Surrogate-model predictions

## 4H-SiC (P63mc), vacancy of C next to interstitial Cl
ML-predicted HSE06 results
binding energy (positive if they attract) (v_C(-1) + Cl_i(+1) → v_C–Cl_i(0)): 3.91 eV

## HfZrO4 (Pc), P on O's site next to Sr on Hf's site, an ordered alloy
ML-estimated HSE06 results
binding energy (positive if they attract) (P_O(+1) + Sr_Hf(-2) → P_O–Sr_Hf(-1)): 0.82 eV

## h-BN (P63/mmc), B on N's site next to Nb on B's site
ML-predicted HSE06 results
binding energy (positive if they attract) (B_N(0) + Nb_B(0) → B_N–Nb_B(0)): 3.2 eV

## bixbyite In2O3 (Ia-3), S on O's site next to a vacancy of O
estimated HSE06 results
binding energy (positive if they attract) (S_O(+6) + v_O(+2) → S_O–v_O(+8)): -2.74 eV

## m-HfO2, As–Mg complex (As(Hf)–Mg(Hf))
ML-HSE06 results
binding energy (positive if they attract) (As_Hf(+1) + Mg_Hf(0) → As_Hf–Mg_Hf(+1)): 0.71 eV

## CuAu-I ordered In0.5Ga0.5As (P-4m2), B–Ba complex (B(Ga)–Ba(In)), an ordered alloy
ML-estimated HSE06 results
binding energy (positive if they attract) (between neutral defects): 0.47 eV

## hexagonal GaN, Ni–Zr complex (Ni(Ga)–Zr(Ga))
ML-HSE06 results
binding energy (positive if they attract) (between neutral defects): 2.75 eV

## wurtzite AlN (P63mc), Sn on Al's site next to Y on Al's site
surrogate HSE06 results
binding energy (positive if they attract) (Sn_Al(+1) + Y_Al(0) → Sn_Al–Y_Al(+1)): -0.02 eV

## 2H-MoS2 (P63/mmc), O on S's site next to interstitial O
estimated HSE06 results
binding energy (positive if they attract) (O_S(0) + O_i(0) → O_S–O_i(0)): 0.44 eV

## ZrSiO4 (I41/amd), Be on Zr's site next to In on Si's site
ML-predicted HSE06 results
binding energy (positive if they attract) (between neutral defects): 1.66 eV

## β-Ga2O3 (C2/m), Br–Ca complex (Br(O)–Ca(Ga))
ML-predicted HSE06 results
binding energy (positive if they attract) (Br_O(+1) + Ca_Ga(+1) → Br_O–Ca_Ga(+2)): 0.26 eV

## cubic diamond (C), F–Si complex (F(C)–Si(C))
ML-predicted HSE06 results
binding energy (positive if they attract) (F_C(+2) + Si_C(0) → F_C–Si_C(+2)): 1.92 eV

## zinc-blende CdTe, P–O complex (P(Cd)–O(i))
estimated HSE06 results
binding energy (positive if they attract) (P_Cd(-1) + O_i(0) → P_Cd–O_i(-1)): 0.43 eV

## sphalerite (ZnS), Cl–La complex (Cl(S)–La(Zn))
ML-HSE06 results
binding energy (positive if they attract) (Fermi level at mid-gap): -0.32 eV

## m-ZrO2, Ta–W complex (Ta(Zr)–W(Zr))
surrogate HSE06 results
binding energy (positive if they attract) (between neutral defects): 0.14 eV

## low quartz (SiO2), O–Zr complex (O(Si)–Zr(Si))
ML-HSE06 results
binding energy (positive if they attract) (Fermi level at the conduction band's bottom): 1.27 eV

## ceria (CeO2) (Fm-3m), Cd on Ce's site next to interstitial Ni
surrogate HSE06 results
binding energy (positive if they attract) (Cd_Ce(-2) + Ni_i(+2) → Cd_Ce–Ni_i(0)): 1.43 eV

## corundum (Al2O3), Ca–Na complex (Ca(Al)–Na(i))
ML-HSE06 results
binding energy (positive if they attract) (Ca_Al(-1) + Na_i(+1) → Ca_Al–Na_i(0)): 0.61 eV

## tungstenite (WS2) (P63/mmc), B–Ga complex (B(W)–Ga(S))
estimated HSE06 results
binding energy (positive if they attract) (B_W(-1) + Ga_S(0) → B_W–Ga_S(-1)): 1.57 eV

## InGaZnO4 (P2/m), S on O's site next to Si on O's site, an ordered alloy
surrogate HSE06 results
binding energy (positive if they attract) (S_O(0) + Si_O(+4) → S_O–Si_O(+4)): 0.53 eV

## wurtzite ZnO, La–P complex (La(Zn)–P(Zn))
ML-predicted HSE06 results
binding energy (positive if they attract) (La_Zn(+1) + P_Zn(+3) → La_Zn–P_Zn(+4)): -1.12 eV

## HfSiO4 (I41/amd), Ni–Ti complex (Ni(Hf)–Ti(Hf))
ML-HSE06 results
binding energy (positive if they attract) (Ni_Hf(-2) + Ti_Hf(-1) → Ni_Hf–Ti_Hf(-3)): -0.38 eV

## rhombohedral AlLaO3 (R-3c), Ni–vacancy complex (Ni(Al)–V(Al))
estimated HSE06 results
binding energy (positive if they attract) (Fermi level at mid-gap): -0.32 eV

## zinc-blende ZnSe, C–Sr complex (C(Se)–Sr(Zn))
estimated HSE06 results
binding energy (positive if they attract) (C_Se(-1) + Sr_Zn(0) → C_Se–Sr_Zn(-1)): 0.6 eV

## hexagonal La2O3 (P-3m1), B on La's site next to interstitial O
surrogate HSE06 results
binding energy (positive if they attract) (between neutral defects): 0.09 eV

## rutile SnO2 (P42/mnm), interstitial Co next to interstitial vanadium (V, which isn't a vacancy)
ML-HSE06 results
binding energy (positive if they attract) (Co_i(+2) + vanadium_i(+2) → Co_i–vanadium_i(+4)): -0.97 eV

## zinc-blende GaP (F-43m), C on P's site next to Zr on Ga's site
ML-estimated HSE06 results
binding energy (positive if they attract) (between neutral defects): 2.43 eV

## zinc-blende GaSb (F-43m), Si on Ga's site next to interstitial Mn
surrogate HSE06 results
binding energy (positive if they attract) (Si_Ga(+1) + Mn_i(+1) → Si_Ga–Mn_i(+2)): -0.11 eV

## anatase TiO2 (I41/amd), La on Ti's site next to a vacancy of O
ML-predicted HSE06 results
binding energy (positive if they attract) (Fermi level at the host's own trapped hole's level): -0.32 eV

## beta-Si3N4, La–Ti complex (La(Si)–Ti(Si))
ML-predicted HSE06 results
binding energy (positive if they attract) (between neutral defects): 0.37 eV

## zinc-blende GaAs, In–O complex (In(Ga)–O(i))
ML-estimated HSE06 results
binding energy (positive if they attract) (Fermi level at the conduction band's bottom): -0.05 eV

## Si2N2O (Cmc21), P on N's site next to Ta on Si's site
estimated HSE06 results
binding energy (positive if they attract) (Fermi level at mid-gap): 0.27 eV